AuIn₂(111)/1L-GaSe junction by ML-r2SCAN+rVV10 => unrelaxed work of separation W_sep 0.30 J/m^2
In(001)/1L-TiS₃ junction by ML-r2SCAN+rVV10 => unrelaxed work of separation W_sep 0.47 J/m^2
monolayer α-In2Se3 (tetrahedral In down) on 1T-TaSe2 by ML-r2SCAN+rVV10 => unrelaxed work of separation W_sep 0.25 J/m^2
monolayer BiOCl on Pt(111) by ML-r2SCAN+rVV10 => unrelaxed work of separation W_sep 0.46 J/m^2
monolayer PtTe2 on NbC(100) by ML-r2SCAN+rVV10 => unrelaxed work of separation W_sep 0.88 J/m^2
Re(0001)/1L-SnSe junction by ML-r2SCAN+rVV10 => unrelaxed work of separation W_sep 2.65 J/m^2
VS₂/1L-PdS₂ junction by ML-r2SCAN+rVV10 => unrelaxed work of separation W_sep 0.31 J/m^2
Zr(0001)/1L-GaTe junction by ML-r2SCAN+rVV10 => unrelaxed work of separation W_sep 2.22 J/m^2
Sb(01-12)/1L-SnSe junction by ML-r2SCAN+rVV10 => unrelaxed work of separation W_sep 0.46 J/m^2
As(01-12)/1L-BiOBr junction by ML-r2SCAN+rVV10 => unrelaxed work of separation W_sep 0.27 J/m^2
TaC(100)/1L-MoSSe (S side down) junction by ML-r2SCAN+rVV10 => unrelaxed work of separation W_sep 0.82 J/m^2
Al(110)/1L-MoSSe (S side down) junction by ML-r2SCAN+rVV10 => unrelaxed work of separation W_sep 0.75 J/m^2
W(111)/1L-MoSe₂ junction by ML-r2SCAN+rVV10 => unrelaxed work of separation W_sep 1.73 J/m^2
Pt₃Sn(111)/1L-BiOCl junction by ML-r2SCAN+rVV10 => unrelaxed work of separation W_sep 0.34 J/m^2
Ag(111)/1L-ZrNCl junction by ML-r2SCAN+rVV10 => unrelaxed work of separation W_sep 0.42 J/m^2
Ru(0001)/1L-α-In₂Se₃ (tetrahedral In down) junction by ML-r2SCAN+rVV10 => unrelaxed work of separation W_sep 2.20 J/m^2
TaN(100)/1L-MoSi₂N₄ junction by ML-r2SCAN+rVV10 => unrelaxed work of separation W_sep 0.85 J/m^2
Ir(100)/1L-arsenene junction by ML-r2SCAN+rVV10 => unrelaxed work of separation W_sep 2.55 J/m^2
Al(111)/1L-α-In₂Se₃ (octahedral In down) junction by ML-r2SCAN+rVV10 => unrelaxed work of separation W_sep 0.87 J/m^2
NiAl(110)/1L-Bi₂Se₃ junction by ML-r2SCAN+rVV10 => unrelaxed work of separation W_sep 1.56 J/m^2
Mo(110)/1L-h-BN junction by ML-r2SCAN+rVV10 => unrelaxed work of separation W_sep 1.35 J/m^2
monolayer α-In2Se3 (octahedral In down) on IrTe2 by ML-r2SCAN+rVV10 => unrelaxed work of separation W_sep 0.33 J/m^2
ZrSiS/1L-PtS₂ junction by ML-r2SCAN+rVV10 => unrelaxed work of separation W_sep 0.28 J/m^2
HfN(100)/1L-HfS₂ junction by ML-r2SCAN+rVV10 => unrelaxed work of separation W_sep 1.98 J/m^2
monolayer GaS on NbC(100) by ML-r2SCAN+rVV10 => unrelaxed work of separation W_sep 0.63 J/m^2
IrTe₂/1L-PtTe₂ junction by ML-r2SCAN+rVV10 => unrelaxed work of separation W_sep 0.53 J/m^2
MoSi₂(110)/1L-α-In₂Se₃ (octahedral In down) junction by ML-r2SCAN+rVV10 => unrelaxed work of separation W_sep 1.24 J/m^2
PdTe₂/1L-BiOI junction by ML-r2SCAN+rVV10 => unrelaxed work of separation W_sep 0.23 J/m^2
Cu(110)/1L-SnS₂ junction by ML-r2SCAN+rVV10 => unrelaxed work of separation W_sep 4.36 J/m^2
Pd(111)/1L-phosphorene junction by ML-r2SCAN+rVV10 => unrelaxed work of separation W_sep 2.81 J/m^2
NbSe₂/1L-PdS₂ junction by ML-r2SCAN+rVV10 => unrelaxed work of separation W_sep 0.30 J/m^2
Sn(101)/1L-GaTe junction by ML-r2SCAN+rVV10 => unrelaxed work of separation W_sep 0.30 J/m^2